Machine-learning estimates, not calculations

diamond cubic Si in Fd-3m, complex of a Be_Si substitution and a Cu interstitial by ML-HSE06 => energy released by the reaction Be_Si(-2) + Cu_i(+1) → Be_Si–Cu_i(-1) 1.14 eV
4H-SiC, nearest-neighbour pair of the F_C substitutional defect and Bi occupying one C site by ML-estimated HSE06 => binding energy (positive if they attract) (Bi_C(+1) + F_C(+3) → Bi_C–F_C(+4)) -0.46 eV
wurtzite ZnO in P63mc, Nb on Zn's site next to Ni on Zn's site by surrogate HSE06 => binding energy (attraction positive) for Nb_Zn(+3) + Ni_Zn(0) → Nb_Zn–Ni_Zn(+3) -0.07 eV
rock-salt MgO, Ti on Mg's site next to interstitial K by ML-HSE06 => neutral binding energy 0.47 eV
β-Ga2O3, S on O's site next to interstitial Fe by surrogate HSE06 => association energy for S_O(+2) + Fe_i(+2) → S_O–Fe_i(+4) -0.74 eV
zinc-blende ZnSe, Ca on Zn's site next to Lu on Zn's site by estimated HSE06 => E_B (neutral) 0.02 eV
quartz-type GeO2, 1NN complex of the Co_i defect with P substituting for Ge by ML-predicted HSE06 => binding energy for P_Ge(+1) + Co_i(-1) → P_Ge–Co_i(0) 1.65 eV
SiGe, ordered as zinc blende (the real alloy is random), complex of beryllium at a silicon site and an extra, interstitial hydrogen atom by estimated HSE06 => binding energy (Fermi level at mid-gap) 1.13 eV